crystal & method & remark & electron barrier height [eV] \\
\hline
Cmcm Pd3S(001) on P31c Si3N4(10-10) & ML-r2SCAN+rVV10 with HSE06 band edges & this method failed a lab check & 4.49 \\
Nb$_4$O$_5$(100)/magnesium fluoride (110) stack & ML-r2SCAN+rVV10 with HSE06 band edges & this method failed a lab check & 2.52 \\
Ru$_7$B$_3$(0001)/thorium diselenide (001) stack & ML-r2SCAN+rVV10 with HSE06 band edges & this method failed a lab check & 0.22 \\
PrCd(110)/bismuth oxide (010) stack & ML-r2SCAN+rVV10 with HSE06 band edges & this method failed a lab check; 4f levels left out & 0.67 \\
bcc tungsten(100)/tantalum oxynitride (11-1) stack & ML-r2SCAN+rVV10 with HSE06 band edges & this method failed a lab check & 0.58 \\
AlB2-type yttrium disilicide (10-11)/InGa$_3$N$_4$(010) [wurtzite (11-20)] stack & ML-r2SCAN+rVV10 with HSE06 band edges & this method failed a lab check & 0.19 \\
NdZn(110)/InGaAs$_2$(100) [zincblende (110)] stack, fit 3 & ML-r2SCAN+rVV10 with HSE06 band edges & this method failed a lab check; 4f levels left out & -0.08 \\
nickel germanide (001)/ferroelectric orthorhombic zirconia(110) stack & ML-r2SCAN+rVV10 with HSE06 band edges & this method failed a lab check & 1.67 \\